Estimates for ideal, clean interfaces

Fm3̄m dysprosium dihydride (111)/I4/mcm Cr₅B₃(112) / surrogate r2SCAN+rVV10 / work of separation W_sep: 3.2 J m-2
F4̄3m gallium arsenide (111)B/Cmc2₁ dicesium trisulfide (110) / surrogate r2SCAN+rVV10 / work of separation W_sep: 0.6 J m-2
I4₁/amd tin(110)/Cmcm thallium iodide (001) / surrogate r2SCAN+rVV10 (remark: this method failed a lab check: work of separation) / work of separation W_sep: 0.43 J m-2
P4/nmm zirconium silicon sulfide (001)/P6₃/mmc molybdenum disulfide (0001) / surrogate r2SCAN+rVV10 (remark: this method failed a lab check: work of separation) / work of separation W_sep: 0.32 J m-2
Fm3̄m sodium chloride (110)/Pnma lanthanum scandate (001) / surrogate r2SCAN+rVV10 / work of separation W_sep: 1.04 J m-2
Cmcm titanium disilicide (021)/P6₃/mmc yttrium fluorosulfide (101̄0) / surrogate r2SCAN+rVV10 (remark: this method failed a lab check: work of separation) / work of separation W_sep: 0.62 J m-2
Cmc21 Zn2PN3(100) on R-3c TeO3(01-12) / surrogate r2SCAN+rVV10 / work of separation W_sep: 2.45 J m-2
Cmmm BiTi8O7(010) on I41/amd MoB(001) / surrogate r2SCAN+rVV10 / work of separation W_sep: 2.89 J m-2
I4/mmm Hf₃Te₂(001)/R3̄m PtTe(0001) / surrogate r2SCAN+rVV10 / work of separation W_sep: 0.38 J m-2
Cmcm NbB(010) on R-3m Ti8C5(0001) / surrogate r2SCAN+rVV10 / work of separation W_sep: 5.06 J m-2
P4/mmm iron platinum (001)/I4/mmm NbGa₃(112) / surrogate r2SCAN+rVV10 / work of separation W_sep: 4.01 J m-2
Pmmn TaNi₃(100)/Pnma TlAgTe(001) / surrogate r2SCAN+rVV10 (remark: this method failed a lab check: work of separation) / work of separation W_sep: 1.87 J m-2
R3̄m potassium bismuth sulfide (101̄4)/R3̄c aluminum fluoride (101̄4) / surrogate r2SCAN+rVV10 / work of separation W_sep: 0.51 J m-2
I4/mcm Mo₅Ge₃(100)/Fm3̄m rubidium hexachlorostannate (100) / surrogate r2SCAN+rVV10 (remark: this method failed a lab check: work of separation) / work of separation W_sep: 0.63 J m-2
P6₃/mcm Sc₅Si₃(101̄0)/P3̄m1 platinum diselenide (0001) / surrogate r2SCAN+rVV10 / work of separation W_sep: 1.91 J m-2
P6/mmm zirconium diboride (112̄0)/Pnma calcium titanate (010) / surrogate r2SCAN+rVV10 (remark: this method failed a lab check: work of separation) / work of separation W_sep: 2.33 J m-2